Q: What does ML-r2SCAN with HSE06 band edges give for AuSn on CdS(10-10) (remark: this method failed a lab check)?
A: The electron injection barrier is 0.3 eV.

Q: What does ML-r2SCAN with HSE06 band edges give for MoB deposited on AlGaN2(0001) (remark: this method failed a lab check)?
A: The electron injection barrier is 2.2 eV.

Task: estimate the ML-r2SCAN with HSE06 band edges result for ZrZn deposited on SiGe(110) (remark: this method failed a lab check).
Answer: electron injection barrier 0.5 eV

Task: estimate the ML-r2SCAN with HSE06 band edges result for ZrPd3 deposited on diamond(111) (remark: this method failed a lab check).
Answer: electron injection barrier 4.2 eV